# Machine-learning estimates for real and hypothetical materials (not calculations)

We ran ML-r2SCAN on DyIr3Be2 (space group No. 191) (remark: 4f levels left out) and found that its predicted VBM–CBM gap is 0.00 eV.